Approximate values from a learned model for real and hypothetical materials (not first-principles results)

Y3RhIrPtZn3 (P-6)
functional: ML-DFT (r2SCAN)
shear modulus: 34.7 GPa

orthorhombic S2Se (#63), (1 0 0)-oriented surface
functional: ML-r2SCAN+D4
ionization energy: 5.58 eV

orthorhombic W3V2O12 (#60), temperature: 300 K
functional: ML-r2SCAN+U
isotopically pure lattice thermal conductivity: 2.48 W/(m K)

Si16.9Ta10.5Ti7.7O43.5N21.4 glass
functional: ML-DFT (r2SCAN)
remark: a learned potential made the glass
formation energy: -2.25 eV/atom

RbNp(SO4)2 (P21/c)
functional: ML-DFT (r2SCAN)
shear modulus: 19.3 GPa

K2S2 (P-62m), N on S's site
functional: ML-r2SCAN+rVV10 with HSE06 band edges
remark: further charges may be stable
transition level above valence band (0/-1): 2.34 eV

amorphous Ge47Fe42Hf11 oxide
functional: ML-r2SCAN with HSE06's shift
remark: a learned potential made the glass; this method failed a lab check
estimated Tauc gap: 4.32 eV

rhombohedral In24Sc7LaS48 (#160)
functional: ML-DFT (r2SCAN)
shear modulus: 23.8 GPa